Surrogate-model predictions for real and hypothetical materials (not calculations)

1. 4H SiC (0001)B contacted by WN (0001), fit 4: ML-r2SCAN+rVV10 with HSE06 band edges (remark: this method failed a lab check) n-type SBH 0.99 eV